| formula | space group | theory | static dielectric constant κ |
|---|---|---|---|
| Cu2CdO4 | #162 | ML-r2SCAN+U and HSE06 | 11.8 |
| Sr9Co2Zn4O14 | #31 | ML-r2SCAN | 13.8 |
| RbTiP2S7 | #5 | ML-r2SCAN+rVV10 and HSE06 | 9.7 |
| YMgAuO3 | #166 | ML-r2SCAN | 11.4 |